a-Ge$_{20}$Sb$_{8}$Te$_{39}$S$_{33}$ / an ML model of a learned potential / density: 4.37 g/cm³
amorphous 86.9Ga$_{2}$O$_{3}$-13.1MgO (mol%) / an ML model of a learned potential / density: 4.20 g/cm³
amorphous Si85Al15 oxynitride with 37% N / an ML model of a learned potential / density: 2.65 g/cm³
amorphous 51Y$_{2}$O$_{3}$-37Al$_{2}$O$_{3}$-12Ta$_{2}$O$_{5}$ (mol%) / an ML model of a learned potential / density: 4.97 g/cm³